Estimates, from a fitted model

# ML-estimated band gap [eV]; ML-estimated volume per atom [Å³]; ML-estimated Young's modulus [GPa]
HgS0.81Se0.19 is 0.92, 25.3, 41
indium nickel oxide (In<sub>2</sub>Ni<sub>2</sub>O<sub>5</sub>) is 2.42, 11.17, 180
cesium manganese oxide (CsMn<sub>2</sub>O<sub>4</sub>) is 1.39, 14.90, 79
sodium rubidium iodide (Na<sub>0.95</sub>Rb<sub>0.05</sub>I) is 5.70, 34.8, 20
rubidium platinum iodide (RbPtI<sub>3</sub>) is 1.50, 38.4, 16
K2NbLiO0.1S3.9 is 2.97, 26.4, 22
BiP<sub>2</sub>H<sub>18</sub>C<sub>6</sub>Cl<sub>3</sub> is 3.63, 12.00, 16
P42/mnm Rh2SO6 is 1.98, 10.78, 150
orthorhombic Zr<sub>4</sub>BSe<sub>8</sub> (Pbam) is 0.81, 22.9, 69
CaB<sub>5.2</sub>Yb<sub>0.8</sub> is 0.59, 11.56, 180
lithium indium manganese selenide (LiInMn<sub>2</sub>Se<sub>6</sub>) is 1.05, 22.9, 47
cesium hafnium oxide (Cs<sub>3</sub>Hf<sub>2</sub>O<sub>9</sub>) is 4.71, 18.54, 46
triclinic HoMn<sub>6</sub>H<sub>5</sub>S<sub>8</sub> (P-1) is 2.11, 16.13, 66
orthorhombic cesium sodium tin arsenide (Cs<sub>0.4</sub>Na<sub>1.6</sub>SnAs<sub>2</sub>) (Ibam) is 1.02, 29.2, 32
K2MgSi0.3Ge2.7Te8 is 1.05, 34.1, 23
gallium mercury zinc sulfide (Ga<sub>2</sub>Hg<sub>0.02</sub>Zn<sub>0.98</sub>S<sub>4</sub>) is 3.49, 20.8, 78